monoclinic ZnWO₄(010) deposited on cubic CdTe(100), coincidence cell 2 | ML-r2SCAN+rVV10 with HSE06 band edges | valence-band offset (ZnWO₄ minus CdTe): -2.96 eV
orthorhombic Pb₂OClF(010) deposited on hexagonal MoS₂(0001) | ML-r2SCAN+rVV10 with HSE06 band edges | valence-band offset (Pb₂OClF minus MoS₂): -1.46 eV
tetragonal CaMoO₄(001) deposited on SiO₂(101) (P4₃2₁2), coincidence cell 2 | ML-r2SCAN+rVV10 with HSE06 band edges | valence-band offset (CaMoO₄ minus SiO₂): 0.06 eV
Pnma YF3(111) on R-3m B6O(01-12) | ML-r2SCAN+rVV10 with HSE06 band edges | valence-band offset (YF₃ minus B₆O): -5.48 eV
tetragonal AlGaAs₂(112) [zincblende (110)] deposited on monoclinic InTaO₄(010) | ML-r2SCAN+rVV10 with HSE06 band edges | valence-band offset (AlGaAs₂ minus InTaO₄): 3.29 eV
Pmc21 AlInN2(010) [wurtzite (10-10)] on Pbca HfO2(011) | ML-r2SCAN+rVV10 with HSE06 band edges | valence-band offset (AlInN₂ minus HfO₂): 1.58 eV
tetragonal PrOBr(001) deposited on hexagonal MgTe(112̄0) | ML-r2SCAN+rVV10 with HSE06 band edges (remark: 4f levels left out) | valence-band offset (PrOBr minus MgTe): -1.84 eV
hexagonal BeO(112̄0) deposited on orthorhombic LaYO₃(001) | ML-r2SCAN+rVV10 with HSE06 band edges | valence-band offset (BeO minus LaYO₃): -1.07 eV
tetragonal CuInSe₂(110) deposited on tetragonal ZrO₂(001) | ML-r2SCAN+rVV10 with HSE06 band edges | valence-band offset (CuInSe₂ minus ZrO₂): 3.45 eV
Fd-3m Y2Ti2O7(100) on R-3c Al2O3(01-12) | ML-r2SCAN+rVV10 with HSE06 band edges | valence-band offset (Y₂Ti₂O₇ minus Al₂O₃): -0.04 eV
rhombohedral RbTmS₂(101̄4) deposited on cubic Rb₂Se(111) | ML-r2SCAN+rVV10 with HSE06 band edges (remark: 4f levels left out) | valence-band offset (RbTmS₂ minus Rb₂Se): -0.60 eV
hexagonal LiO(101̄2) deposited on β-YSF(0001) | ML-r2SCAN+rVV10 with HSE06 band edges | valence-band offset (LiO minus YSF): -0.47 eV
cubic BaSnO₃(100) deposited on trigonal SrMg₂Sb₂(0001) | ML-r2SCAN+rVV10 with HSE06 band edges | valence-band offset (BaSnO₃ minus SrMg₂Sb₂): -3.04 eV
trirutile MgTa₂O₆(101) deposited on cubic SrO(100) | ML-r2SCAN+rVV10 with HSE06 band edges | valence-band offset (MgTa₂O₆ minus SrO): -1.24 eV
aragonite-type LaBO₃(011) deposited on palmierite-type Ba₃P₂O₈(0001) | ML-r2SCAN+rVV10 with HSE06 band edges | valence-band offset (LaBO₃ minus Ba₃P₂O₈): 0.02 eV
perovskite YScO₃(001) deposited on cubic ZrOS(100), coincidence cell 2 | ML-r2SCAN+rVV10 with HSE06 band edges | valence-band offset (YScO₃ minus ZrOS): -1.27 eV
tetragonal PrOBr(001) deposited on rhombohedral MoS₂(0001) | ML-r2SCAN+rVV10 with HSE06 band edges (remark: 4f levels left out) | valence-band offset (PrOBr minus MoS₂): -2.01 eV
trigonal CaMg₂As₂(0001) deposited on trigonal SrMg₂N₂(0001) | ML-r2SCAN+rVV10 with HSE06 band edges | valence-band offset (CaMg₂As₂ minus SrMg₂N₂): 0.65 eV
orthorhombic Ca₃GeO(121) deposited on orthorhombic Zn₂SnO₄(011) [spinel (111)] | ML-r2SCAN+rVV10 with HSE06 band edges | valence-band offset (Ca₃GeO minus Zn₂SnO₄): 3.45 eV
cubic Gd₃Ga₅O₁₂(110) deposited on hexagonal MoS₂(0001) | ML-r2SCAN+rVV10 with HSE06 band edges (remark: 4f levels left out) | valence-band offset (Gd₃Ga₅O₁₂ minus MoS₂): -1.31 eV
rhombohedral NaRhO₂(101̄4) deposited on monoclinic HfSe₃(001) | ML-r2SCAN+rVV10 with HSE06 band edges | valence-band offset (NaRhO₂ minus HfSe₃): -0.48 eV
orthorhombic CsCuO(100) deposited on stannite Cu₂CdGeTe₄(001) | ML-r2SCAN+rVV10 with HSE06 band edges | valence-band offset (CsCuO minus Cu₂CdGeTe₄): -0.34 eV
cubic ZnS(110) deposited on rhombohedral Al₄C₃(0001) | ML-r2SCAN+rVV10 with HSE06 band edges | valence-band offset (ZnS minus Al₄C₃): -1.35 eV
P42/mnm MgF2(110) on P42/mbc SeO2(100) | ML-r2SCAN+rVV10 with HSE06 band edges | valence-band offset (MgF₂ minus SeO₂): -1.62 eV
Pnma Cs2S(001) on R-3c TeO3(10-11) | ML-r2SCAN+rVV10 with HSE06 band edges | valence-band offset (Cs₂S minus TeO₃): 2.66 eV
cubic K₂O(111) deposited on orthorhombic Ca₂Ge(001) | ML-r2SCAN+rVV10 with HSE06 band edges | valence-band offset (K₂O minus Ca₂Ge): -2.59 eV
hexagonal GdInO₃(101̄0) deposited on tetragonal BiOF(001) | ML-r2SCAN+rVV10 with HSE06 band edges (remark: 4f levels left out) | valence-band offset (GdInO₃ minus BiOF): 0.58 eV
perovskite GdScO₃(110) deposited on tetragonal Zr₃GeO₈(001) | ML-r2SCAN+rVV10 with HSE06 band edges (remark: 4f levels left out) | valence-band offset (GdScO₃ minus Zr₃GeO₈): 0.62 eV
hexagonal MoS₂(0001) deposited on ilmenite-type CaSnO₃(011̄2) | ML-r2SCAN+rVV10 with HSE06 band edges | valence-band offset (MoS₂ minus CaSnO₃): 1.41 eV
tetragonal Li₂CN₂(101) deposited on tetragonal InGaP₂(100) [zincblende (110)] | ML-r2SCAN+rVV10 with HSE06 band edges | valence-band offset (Li₂CN₂ minus InGaP₂): -1.42 eV
cubic GaSb(110) deposited on orthorhombic OsP₂(010) | ML-r2SCAN+rVV10 with HSE06 band edges | valence-band offset (GaSb minus OsP₂): 0.99 eV
orthorhombic Si₂CN₄(100) deposited on orthorhombic LaYO₃(100) | ML-r2SCAN+rVV10 with HSE06 band edges | valence-band offset (Si₂CN₄ minus LaYO₃): 0.53 eV